interface of KxAg1−xTaO3 (x = 0.5) with BiGaO3, strained to AgTaO3 (001)
functional: an ML model of a dielectric-dependent hybrid with spin–orbit coupling
remark: this method failed a lab check
hole barrier from the first layer into the second: -0.67 eV

Ba0.5Sr0.5HfO3/YInO3 on Sr0.5Pb0.5HfO3(001)
functional: an ML model of a dielectric-dependent hybrid with spin–orbit coupling
remark: this method failed a lab check
hole barrier from the first layer into the second: -0.60 eV

interface of SrxPb1−xHfO3 (x = 0.5) with CaxPb1−xSnO3 (x = 0.5), strained to NaNbO3 (001)
functional: an ML model of a dielectric-dependent hybrid with spin–orbit coupling
remark: this method failed a lab check
hole barrier from the first layer into the second: 0.13 eV

KTa0.5Sb0.5O3/LaAlO3 on LaAl0.5Ga0.5O3(001)
functional: an ML model of a dielectric-dependent hybrid with spin–orbit coupling
remark: this method failed a lab check
hole barrier from the first layer into the second: -0.58 eV